{"formula": "B2 Co2 Ni1 Y1", "sg": "Cmmm", "xc": "ML-DFT-r2SCAN", "predicted SOC-corrected band gap [eV]": 0.01}
{"formula": "Ag4 In4 Mo7 O32 Te1", "sg": "Cm", "xc": "ML-DFT-HSE06", "predicted SOC-corrected band gap [eV]": 2.98}
{"formula": "B5 C5 Mo1 Pt12 Ti1", "sg": "P-1", "xc": "ML-DFT-r2SCAN", "predicted SOC-corrected band gap [eV]": 0.00}
{"formula": "N24 Sc11 Tl1 Y12", "sg": "Pm", "xc": "ML-DFT-r2SCAN", "predicted SOC-corrected band gap [eV]": 0.71}
{"formula": "Rh8 Sb1 Ti2", "sg": "C2/m", "xc": "ML-DFT-r2SCAN", "predicted SOC-corrected band gap [eV]": 0.00}
{"formula": "Hf4 Mg1 N10 Nb3 Zr2", "sg": "R3m", "xc": "ML-DFT-r2SCAN", "predicted SOC-corrected band gap [eV]": 0.00}
{"formula": "Au1 Ca1 Ga3", "sg": "Cmcm", "xc": "ML-DFT-r2SCAN", "predicted SOC-corrected band gap [eV]": 0.00}
{"formula": "C1 Te1 Th2", "sg": "R-3m", "xc": "ML-DFT-r2SCAN", "predicted SOC-corrected band gap [eV]": 0.00}
{"formula": "Cr1 Mo1 V1 W1", "sg": "F-43m", "xc": "ML-DFT-r2SCAN", "predicted SOC-corrected band gap [eV]": 0.00}
{"formula": "Cr1 Cu3 Sb4", "sg": "P-3m1", "xc": "ML-DFT-r2SCAN", "predicted SOC-corrected band gap [eV]": 0.00}
{"formula": "MgMoO4", "sg": "C2/c", "xc": "ML-DFT-r2SCAN", "predicted SOC-corrected band gap [eV]": 3.36}
{"formula": "Hf1 Si1 Te4", "sg": "Cmc2_1", "xc": "ML-r2SCAN+rVV10", "predicted SOC-corrected band gap [eV]": 0.40}
{"formula": "Al6 La5 Mg2 Y5 Zn6", "sg": "Immm", "xc": "ML-DFT-r2SCAN", "predicted SOC-corrected band gap [eV]": 0.00}
{"formula": "SiSn", "sg": "P6/mmm", "xc": "ML-DFT-r2SCAN", "predicted SOC-corrected band gap [eV]": 0.00}
{"formula": "Y3Rh2Au", "sg": "P4/mmm", "xc": "ML-DFT-r2SCAN", "predicted SOC-corrected band gap [eV]": 0.00}
{"formula": "Bi1 Cu1 La1", "sg": "P-6m2", "xc": "ML-r2SCAN+rVV10", "predicted SOC-corrected band gap [eV]": 0.00}
{"formula": "Sr4PaV3N8", "sg": "R-3m", "xc": "ML-DFT-r2SCAN", "predicted SOC-corrected band gap [eV]": 0.00}
{"formula": "Fr2TlRh3Cl12", "sg": "Cc", "xc": "ML-DFT-r2SCAN", "predicted SOC-corrected band gap [eV]": 1.11}
{"formula": "Ac1 O2 Te1 Y4", "sg": "P2/m", "xc": "ML-r2SCAN+rVV10", "predicted SOC-corrected band gap [eV]": 0.01}
{"formula": "titanium diarsenide", "sg": "P-6m2", "xc": "ML-r2SCAN+rVV10", "predicted SOC-corrected band gap [eV]": 0.00}
{"formula": "Cu2BeGeTeSe3", "sg": "Cm", "xc": "ML-r2SCAN+rVV10", "predicted SOC-corrected band gap [eV]": 0.06}
{"formula": "Hf5H16Cl2O9P2Zn", "sg": "P-1", "xc": "ML-DFT-HSE06", "predicted SOC-corrected band gap [eV]": 3.68}
{"formula": "Cl1 F1 H14 O2 Se1 Si21", "sg": "P-1", "xc": "ML-DFT-HSE06", "predicted SOC-corrected band gap [eV]": 2.37}
{"formula": "β-Au2Al", "xc": "ML-DFT-r2SCAN", "predicted SOC-corrected band gap [eV]": 0.00}